Surrogate-model predictions

monoclinic hafnium(IV) oxide (space group No. 14), Br_O–Nb_Hf center by ML-estimated HSE -> complex binding energy (neutral defects, energy released on pairing) 1.56 eV
4H-carborundum (space group No. 186), B_Si–Nᵢ center by surrogate HSE -> complex binding energy (Fermi level at the conduction band minimum, energy released on pairing) 0.38 eV
wurtzite AlN (space group P63mc), I on N's site next to Ti on Al's site by estimated HSE -> complex binding energy (I_N²⁺ + Ti_Al⁺ -> (I_N-Ti_Al)³⁺, energy released on pairing) -0.85 eV
c-elemental silicon, Cuᵢ–Naᵢ center by surrogate HSE -> complex binding energy (Cuᵢ⁺ + Naᵢ⁺ -> (Cuᵢ-Naᵢ)²⁺, energy released on pairing) -0.23 eV